Estimates, from a fitted model

Columns: ML-estimated band gap [eV]; ML-estimated coefficient of thermal conductivity [W/(cm K)]
TlBi₀.₃₆Sb₀.₆₄Te₂, 0.14 0.0079
Cs2MgSe2(H2O)2, 3.8 0.010
Br₃Cs₂I₃Te₂, 1.6 0.0031
Sr₂YbSbO₆, 3.5 0.032
BeGeP2 (I-42d), 1.8 0.53
YInSi2O7 (C2/m), 5.8 0.055
Na3GdAs2S8, 2.3 0.011
As₀.₅Sb₀.₅S₂NF₁₀, 5.0 0.0075
Mn₀.₀₅Zn₀.₉₅SnN₂, 1.4 0.23
K2Ag2Ge0.3Sn0.7Se4, 1.9 0.0038
Mn₁.₀₇₁Cu₀.₀₀₁₆Ag₀.₀₁₈₄Zn₀.₀₀₉Te, 1.7 0.021
AlS₂, 3.1 0.047
Al0.1B0.9 (Pnnm), 1.8 0.47
Cu₀.₆₆₅In₀.₁₅₈₈Ga₀.₄₇₆₃Ge₀.₃₆S₂, 2.2 0.017
BaNiSO, 1.0 0.024
LaCuSO0.6Se0.4, 2.7 0.017